Task: estimate the ML-r²SCAN+rVV10 with HSE06 band edges result for Mg on In's site in InGaAs2 in I-42d (in the growth that favours it most) (remark: further charges may be stable).
Answer: formation energy with Fermi level in mid gap 0.4 eV

Q: What does ML-r²SCAN with HSE06 band edges give for S vacancy in Cu3SbS3 in P21/c (in the growth that favours it most) (remark: further charges may be stable)?
A: The formation energy with Fermi level in mid gap is 1.5 eV.

Q: What does an ML model of the study of a defect (r²SCAN, against HSE06's band edges) give for interstitial H in Sr3Si2O7 in P21/c (remark: further charges may be stable)?
A: The defect's formation energy in mid-gap, under the growth that favours it is 1.1 eV.

Q: What does ML-r²SCAN with HSE06 band edges give for the Se(i) defect in triclinic Sr3Tl6Sn4Se6S5 in #2 (at the allowed chemical potentials that minimize its formation energy) (remark: further charges may be stable)?
A: The formation energy with Fermi level in mid gap is 0.9 eV.

Task: estimate the ML model of the study of a defect (r²SCAN, against HSE06's band edges) result for the N(i) defect in rhombohedral NaRhS2 in #166 (remark: further charges may be stable).
Answer: defect's formation energy in mid-gap, under the growth that favours it 4.0 eV

Q: What does ML-r²SCAN with HSE06 band edges give for the Cr(In) defect in rhombohedral In2O3 (indium(III) oxide) in #167 (at the allowed chemical potentials that minimize its formation energy) (remark: further charges may be stable)?
A: The formation energy with Fermi level in mid gap is -0.3 eV.

Q: What does an ML model of the study of a defect (r²SCAN, against HSE06's band edges) give for the N(O) defect in tetragonal Sr2SiO4 (strontium orthosilicate) in #139 (remark: further charges may be stable)?
A: The defect's formation energy in mid-gap, under the growth that favours it is 1.3 eV.

Task: estimate the ML-r²SCAN with HSE06 band edges result for Sc on Hf's site in MgHfN2 in I41/amd (in the growth that favours it most) (remark: further charges may be stable).
Answer: formation energy with Fermi level in mid gap 0.7 eV

Task: estimate the ML-r²SCAN+rVV10 with HSE06 band edges result for the V(Sb) defect in tetragonal Mg3Sb2 (magnesium antimonide) in #122 (at the allowed chemical potentials that minimize its formation energy) (remark: further charges may be stable).
Answer: formation energy with Fermi level in mid gap 1.9 eV

Task: estimate the ML model of the study of a defect (r²SCAN+rVV10, against HSE06's band edges) result for the Sb(O) defect in trigonal NiO2 (nickel dioxide) in #164 (remark: further charges may be stable).
Answer: defect's formation energy in mid-gap, under the growth that favours it 6.7 eV

Task: estimate the ML-r²SCAN with HSE06 band edges result for the Y(Se) defect in trigonal KYMg4Se6 in #164 (at the allowed chemical potentials that minimize its formation energy) (remark: further charges may be stable).
Answer: formation energy with Fermi level in mid gap 2.4 eV

Q: What does ML-r²SCAN with HSE06 band edges give for the Tm(Cd) defect in orthorhombic Cd3TeS2 in #42 (at the allowed chemical potentials that minimize its formation energy) (remark: further charges may be stable)?
A: The formation energy with Fermi level in mid gap is 0.6 eV.

Q: What does ML-r²SCAN with HSE06 band edges give for Pm on Ba's site in Ba2Ge in Pnma (in the growth that favours it most) (remark: further charges may be stable)?
A: The formation energy with Fermi level in mid gap is -0.1 eV.

Task: estimate the ML-r²SCAN with HSE06 band edges result for a vanadium substitutional on Ru in monoclinic ordered RuTe0.5S1.5 in #4 (at the allowed chemical potentials that minimize its formation energy) (remark: further charges may be stable).
Answer: formation energy with Fermi level in mid gap 0.5 eV

Q: What does ML-r²SCAN with HSE06 band edges give for the F(O) defect in triclinic ordered Hf0.75Zr0.25O2 in #2 (at the allowed chemical potentials that minimize its formation energy) (remark: further charges may be stable)?
A: The formation energy with Fermi level in mid gap is -1.5 eV.

Q: What does ML-r²SCAN with HSE06 band edges give for the Al(Rh) defect in rhombohedral AlRhO3 in #148 (at the allowed chemical potentials that minimize its formation energy) (remark: further charges may be stable)?
A: The formation energy with Fermi level in mid gap is 0.4 eV.

Task: estimate the ML-r²SCAN+rVV10 with HSE06 band edges result for the Ba(Y) defect in orthorhombic BaY2S4 in #62 (at the allowed chemical potentials that minimize its formation energy) (remark: further charges may be stable).
Answer: formation energy with Fermi level in mid gap 1.0 eV

Task: estimate the ML-r²SCAN with HSE06 band edges result for Cl on O's site in Sr3InRhO6 in R-3c (in the growth that favours it most) (remark: further charges may be stable).
Answer: formation energy with Fermi level in mid gap 2.7 eV

Q: What does ML-r²SCAN+rVV10 with HSE06 band edges give for the V(Bi) defect in cubic Ga15BiAs16 in #217 (at the allowed chemical potentials that minimize its formation energy) (remark: further charges may be stable)?
A: The formation energy with Fermi level in mid gap is 1.2 eV.

Q: What does an ML model of the study of a defect (r²SCAN, against HSE06's band edges) give for the H(i) defect in orthorhombic Zn2Be3Te5 in #36 (remark: further charges may be stable)?
A: The defect's formation energy in mid-gap, under the growth that favours it is 1.4 eV.

Q: What does ML-r²SCAN+rVV10 with HSE06 band edges give for the H(i) defect in rhombohedral ScGeTe3 in #148 (at the allowed chemical potentials that minimize its formation energy) (remark: further charges may be stable)?
A: The formation energy with Fermi level in mid gap is 1.6 eV.

Q: What does ML-r²SCAN with HSE06 band edges give for the Zn(Ga) defect in rhombohedral Al3TlGa2P6 in #160 (at the allowed chemical potentials that minimize its formation energy) (remark: further charges may be stable)?
A: The formation energy with Fermi level in mid gap is -0.1 eV.

Q: What does ML-r²SCAN with HSE06 band edges give for the V(Zn) defect in orthorhombic BeZn3O4 in #31 (at the allowed chemical potentials that minimize its formation energy) (remark: further charges may be stable)?
A: The formation energy with Fermi level in mid gap is 3.1 eV.

Q: What does ML-r²SCAN with HSE06 band edges give for Ru vacancy in Ru2Si3 in Pbcn (in the growth that favours it most) (remark: further charges may be stable)?
A: The formation energy with Fermi level in mid gap is 2.2 eV.